ML-r2SCAN gives the (100) surface of Sr2ZrNbO6 (P21/c) a NH3 adsorption energy (r2SCAN) of -1.27 eV.

ML-BEEF-vdW, on RPBE's structures gives the (001) surface of PdCrTe4 (C2/m) an adsorption energy ΔE_H calculated with the BEEF-vdW functional of 0.47 eV.

ML-RPBE predicts that W3Si2(211) surface (P4/mbm) has a RPBE adsorption energy of N of -1.28 eV.

ML-RPBE gives V2Fe2PdO6(011) surface (P2_12_12_1) a CO adsorption energy using the revised PBE functional of Hammer, Hansen and Nørskov of -0.99 eV.